Task: estimate the ML-r²SCAN+U and HSE06 result for BaNiO3 (barium nickelate) (space group R32, No. 155).
Answer: highest polar longitudinal frequency 675 cm-1

Task: estimate the ML-r²SCAN result for AlO(OH) (aluminum oxide hydroxide) (space group Cmc2_1, No. 36).
Answer: highest polar longitudinal frequency 3408 cm-1

Task: estimate the ML-r²SCAN and r²SCAN+rVV10 result for Sr3Li2Te4 (strontium lithium telluride) (space group C2/m, No. 12).
Answer: highest polar longitudinal frequency 331 cm-1

Task: estimate the ML-r²SCAN result for InWN3 (space group R3c).
Answer: highest polar longitudinal frequency 899 cm-1

Task: estimate the ML-r²SCAN and r²SCAN+rVV10 result for Pb2CuPaS5 (lead copper protactinium sulfide) (space group Cmc2_1, No. 36).
Answer: highest polar longitudinal frequency 356 cm-1

Task: estimate the ML-r²SCAN result for Ba2MoO5 (barium molybdenum oxide) (space group Pnma, No. 62).
Answer: highest polar longitudinal frequency 836 cm-1

Q: What does ML-r²SCAN give for Ag2AlNiSe4 (silver aluminum nickel selenide) (space group I-4, No. 82)?
A: The highest polar longitudinal frequency is 366 cm-1.

Task: estimate the ML-r²SCAN and r²SCAN+rVV10 result for NaLa6AgSe4S6 (space group P2/c).
Answer: highest polar longitudinal frequency 309 cm-1

Task: estimate the ML-r²SCAN result for Ac3OsO6 (space group P-1).
Answer: highest polar longitudinal frequency 640 cm-1

Q: What does ML-r²SCAN give for La2Sb2O5Se2 (space group C2/m, No. 12)?
A: The highest polar longitudinal frequency is 724 cm-1.

Task: estimate the ML-r²SCAN and r²SCAN+rVV10 result for Ag4TiTe4 (silver titanium telluride) (space group I-42m, No. 121).
Answer: highest polar longitudinal frequency 267 cm-1

Task: estimate the ML-r²SCAN and r²SCAN+rVV10 result for Ba6N2Te3 (space group P321, No. 150).
Answer: highest polar longitudinal frequency 401 cm-1

Q: What does ML-PBEsol+U give for Sr4RuO6 (space group Pmma)?
A: The highest polar longitudinal frequency is 620 cm-1.

Task: estimate the ML-r²SCAN result for GaAlCO (space group R-3m, No. 166).
Answer: highest polar longitudinal frequency 901 cm-1

Q: What does ML-r²SCAN+rVV10 and r²SCAN give for Mg2CdSnSe4 (magnesium cadmium tin selenide) (space group P2/c, No. 13)?
A: The highest polar longitudinal frequency is 267 cm-1.

Q: What does ML-r²SCAN give for Al2SeS2 (space group I4_1md, No. 109)?
A: The highest polar longitudinal frequency is 516 cm-1.